Q: What does ML-r2SCAN+rVV10 give for amorphous Ge26Sn12S30Se32 (remark: a learned potential made the glass)?
A: The formation energy per atom (E_form) is -0.26 eV/atom.

Task: estimate the ML-r2SCAN result for Nd2O2(O2) (I212121) (remark: 4f levels left out).
Answer: predicted band gap Eg 3.95 eV

Q: What does an ML model of a learned potential give for a-Al₁₀Ge₂₆Te₆₁S₃ (at.%)?
A: The mass density ρm is 5.08 g/cm³.

Task: estimate the ML-r2SCAN result for a-HfO₂–Bi₂O₃–SiO₂–La₂O₃ (66.3 mol% HfO₂, 10.9 mol% Bi₂O₃, 19.4 mol% SiO₂, 3.4 mol% La₂O₃) (remark: a learned potential made the glass).
Answer: static dielectric constant ε0 17.7